Approximate values from a learned model for materials that may not exist (not simulated directly).

Q: What does ML-r2SCAN give for ScMgRu₃ in I4̄m2?
A: The states at the Fermi level is 0.631 per eV per atom.

Q: What does ML-r2SCAN give for Fe₄IrRh₅ in Immm?
A: The states at the Fermi level is 0.609 per eV per atom.

Q: What does ML-r2SCAN give for YNi₆As₄ in P6̄m2?
A: The states at the Fermi level is 0.459 per eV per atom.

Task: estimate the ML-r2SCAN result for Pt2LaPd in Pnna.
Answer: states at the Fermi level 0.463 per eV per atom

Q: What does ML-r2SCAN give for GeSb₃ in Pmmn?
A: The states at the Fermi level is 0.351 per eV per atom.

Task: estimate the ML-r2SCAN result for MgCu₉In₂ in R3̄m.
Answer: states at the Fermi level 0.358 per eV per atom

Task: estimate the ML-r2SCAN result for YZrAl in Cmcm.
Answer: states at the Fermi level 0.78 per eV per atom

Q: What does ML-r2SCAN give for NbMo₆Se₈ in P1?
A: The states at the Fermi level is 0.342 per eV per atom.